{"formula": "a-Hf0.5Mg0.5O1.09N0.27/SiGe3 heterojunction", "xc": "ML-r²SCAN with hybrid band edges", "remark": "a learned potential made the glass; this method failed a lab check", "electron tunneling barrier [eV]": 2.1}
{"formula": "amorphous HfTiO4 on GaAs", "xc": "ML-r²SCAN with hybrid band edges", "remark": "a learned potential made the glass; this method failed a lab check", "electron tunneling barrier [eV]": 1.1}
{"formula": "a-Ti0.6La0.4O1.54N0.17/In2AsP heterojunction", "xc": "ML-r²SCAN with hybrid band edges", "remark": "a learned potential made the glass; this method failed a lab check", "electron tunneling barrier [eV]": 2.1}
{"formula": "amorphous Al0.7Si0.3O1N0.43 on Ge", "xc": "ML-r²SCAN with hybrid band edges", "remark": "a learned potential made the glass; this method failed a lab check", "electron tunneling barrier [eV]": 2.8}